Surrogate-model predictions

{"formula": "Nb₃Te₄ (101̄0) on t-HfO₂ (001)", "xc": "estimated r²SCAN+rVV10", "remark": "this method failed a lab check: work of separation", "ideal work of separation (W_sep) [J m-2]": 1.18}
{"formula": "cubic ZnS (111)B on Cu₂HgSiS₄ (010)", "xc": "estimated r²SCAN+rVV10", "ideal work of separation (W_sep) [J m-2]": 0.62}